At room temperature the ML-estimated phonon thermal conductivity of SiGeSe3 is approximately 2.21 W/(m K).